{"formula": "Pd", "case": "dilute Ti solute", "xc": "ML-DFT (r2SCAN)", "enthalpy of solution from the pure element [eV]": -3.23}
{"formula": "Cu", "sg": "Fm-3m", "case": "dilute Y solute", "xc": "ML-DFT (r2SCAN)", "enthalpy of solution from the pure element [eV]": 1.07}